A fitted model's guesses for possibly hypothetical materials (not simulated directly)

[ML-r2SCAN+rVV10] Rb3BeBr5 (space group I4/mcm, tetragonal): hole mass = 3.18 m_e